Rough figures, taken from calculations and perturbed at random.

We report the approximate HSE06+SOC valence-band offset (first layer minus the second layer) for In0.125Al0.25Ga0.625P0.125Sb0.875/GaSb on AlAs0.125Sb0.875(001) as about -0.06 eV.
In the case of the junction between In0.5625Ga0.4375P0.9375Sb0.0625 and ZnS1−xSex (x = 0.625) grown on GaAs(110), the valence-band offset (first layer minus the second layer) from approximate HSE06+SOC is about 0.9 eV.
Approximate HSE06+SOC predicts the valence-band offset (first layer minus the second layer) for the junction between Cd0.375Mg0.625S0.9375Te0.0625 and Zn0.5Mg0.5S0.5Se0.5 grown on GaAs(001) to be about 0.08 eV.
The approximate HSE06+SOC data give the valence-band offset (first layer minus the second layer) for the junction between In0.6875Ga0.3125As0.0625P0.9375 and InxGa1−xP (x = 0.4375) grown on GaAs(001) as about 0.27 eV.
The valence-band offset (first layer minus the second layer) for the junction between CdS1−xSex (x = 0.9375) and Zn0.25Cd0.75S0.375Te0.625 grown on GaSb(001), according to approximate HSE06+SOC, is about -0.34 eV.
For In0.25Ga0.75As0.1875P0.8125/GaAs0.75P0.25 on GaAs0.75P0.25(001), we find the approximate HSE06+SOC valence-band offset (first layer minus the second layer) to be -0.17 eV.
The approximate HSE06+SOC data give the valence-band offset (first layer minus the second layer) for the junction between In0.5Ga0.5As0.8125P0.1875 and In0.9375Al0.0625As0.4375P0.5625 grown on InP(001) as 0.2 eV.
For the valence-band offset (first layer minus the second layer) for the junction between Cd0.875Mg0.125S0.9375Te0.0625 and Zn0.6875Mg0.3125Se0.5625Te0.4375 grown on Hg0.4375Cd0.5625S(001), the approximate HSE06+SOC value is -0.6 eV.
In the approximate HSE06+SOC description of the junction between ZnxCd1−xSe (x = 0.625) and AlAs grown on Hg0.375Mg0.625S(110), the valence-band offset (first layer minus the second layer) is -0.27 eV.
Going by approximate dielectric-dependent hybrid+SOC, the valence-band offset (first layer minus the second layer) for the junction between Ba0.5Ca0.5Sn0.5Ti0.5O3 and LaxY1−xScO3 (x = 0.5) grown on SrHf0.25Ti0.75O3(001) should be about -0.7 eV.
For the junction between AlxGa1−xAs (x = 0.5) and AlxGa1−xAs (x = 0.875) grown on GaAs(110), the approximate HSE06+SOC valence-band offset (first layer minus the second layer) is about 0.3 eV.
We consider the junction between β-(AlxGa1−x)2O3 (x = 0.375) and β-AlInxGa1−xO3 (x = 0.25) grown on β-AlIn0.25Ga0.75O3(−201) (remark: this method failed a lab check: barrier for holes), for which the approximate dielectric-dependent hybrid+SOC valence-band offset (first layer minus the second layer) is about -0.3 eV.
The approximate HSE06+SOC valence-band offset (first layer minus the second layer) for the junction between In0.3125Al0.4375Ga0.25As0.1875P0.8125 and AlAs1−xPx (x = 0.125) grown on GaAs(001) is about 0.08 eV.
The approximate HSE06+SOC value of the valence-band offset (first layer minus the second layer) for the junction between InP1−xSbx (x = 0.625) and InSb grown on In0.75Ga0.25Sb(001) is -0.15 eV.
